Estimated by a model fitted to DFT

We ran ML-predicted r2SCAN+rVV10 on P63/mmc RhTe(10-11) on R-3m Bi4Te3(10-14) (remark: this method failed a lab check: work of separation) and found that its work of separation is 1.35 J/m². We ran ML-predicted r2SCAN+rVV10 on face-centered cubic Al(111)/tetragonal Ta5Si3(110) and found that its work of separation is 3.62 J/m². When hexagonal YSi2(10-10)/tetragonal Hf3Ge2(111) is calculated with ML-predicted r2SCAN+rVV10, the work of separation is 2.9 J/m². When P63/mmc Ti(0001) on P-3m1 HfTe2(0001) is calculated with ML-predicted r2SCAN+rVV10, the work of separation is 1.74 J/m². When hexagonal LaCu2(10-10)/tetragonal Ti2N(110) is calculated with ML-predicted r2SCAN+rVV10, the work of separation is 3.8 J/m². We ran ML-predicted r2SCAN+rVV10 on monoclinic Ta6S(001)/orthorhombic Ni2Si(001) and found that its work of separation is 5.09 J/m². When Ru(0001) on LaGaO3(120) (orthorhombic perovskite structure) is calculated with ML-predicted r2SCAN+rVV10 (remark: this method failed a lab check: a work of adhesion's change between two substrates), the work of separation is 1.71 J/m². We ran ML-predicted r2SCAN+rVV10 on hexagonal YSi2(10-11)/hexagonal Ta3AlC2(0001) and found that its work of separation is 3.83 J/m².